Machine-learning estimates, not calculations

According to ML-estimated HSE06, a single Mn atom replacing Hf and H at an interstitial site side by side in HfO2 (space group Pca21) has a binding energy (positive if they attract) (Mn_Hf(-3) + H_i(-1) → Mn_Hf–H_i(-4)) of -0.1 eV.